These calculated values have been blurred a little, so none is exact.

Note that the approximate r2SCAN lowest energy found relative to the nearest pair (charge 0, 4.37 Å apart) for Al-site Zr next to N-site C (ZrAl–CN) in wurtzite AlN (P63mc, no. 186) is about 0.9 eV.
The approximate r2SCAN value of the lowest energy found relative to the nearest pair (charge -2, 4.9 Å apart) for Be on In's site next to C on P's site in zinc-blende InP (F-43m) is about -0.4 eV.
For the lowest energy found relative to the nearest pair (charge 0, 4.61 Å apart) of Se on S's site next to a vacancy of Mo in 2H-MoS2 (P63/mmc), approximate r2SCAN yields 0.1 eV.
Checked the approximate r2SCAN lowest energy found relative to the nearest pair (charge +1, 4.36 Å apart) for N on C's site next to a vacancy of C in 4H-SiC (P63mc) and got 0.2 eV.
